Properties predicted by machine learning for known or invented materials (not first-principles results).

## NaV2O5 (Pmn21)
ML-HSE06, on the structure from r²SCAN+U results
high-frequency dielectric constant: 3.84

## ML PtSe2/TiSe2
ML-r²SCAN+rVV10 results
unrelaxed separation energy per unit area: 0.28 J/m2

## Ir3Ga3P4 (Im-3m)
ML-r²SCAN results
E_f: -0.44 eV atom⁻¹

## LaOCl(001) contacted by NbAs(103)
ML-r²SCAN+rVV10 with HSE06 band edges results
remark: this method failed a lab check
Schottky barrier height for electrons: 2.19 eV

## In(101) on Y2SiO5(001) (X2 oxyorthosilicate structure)
ML-r²SCAN+rVV10 with HSE06 band edges results
Schottky barrier height for electrons: 2.80 eV

## rhombohedral Tb5ErC2N2 (R-3m)
ML-r²SCAN results
E_f: -1.01 eV atom⁻¹

## monoclinic Sn2SiO6 (P21/c)
ML-r²SCAN results
r2SCAN high-frequency relative permittivity: 3.85

## KNO3(11-20)/BaSnO3(100) stack
ML-r²SCAN+rVV10 results
remark: this method failed a lab check
W_sep: 0.62 J/m2

## CsRbZrCl6 (P4/mmm), at 300 K
ML-r²SCAN+rVV10 results
isotopically pure lattice thermal conductivity: 0.41 W/m·K

## Cd3Sc2SiS4 (C2/m)
ML-r²SCAN results
estimated E_g: 0.00 eV

## rhombohedral SrSiS3 (R-3), antisite strontium on the silicon sublattice, growth conditions giving the lowest defect formation energy
ML-r²SCAN with HSE06 band edges results
remark: further charges may be stable
formation energy with the Fermi level at midgap: 2.15 eV

## (ZrO2)0.53(TiO2)0.33(SnO2)0.14 glass
ML-r²SCAN+rVV10 results
remark: a learned potential made the glass
density: 5.19 g/cm^3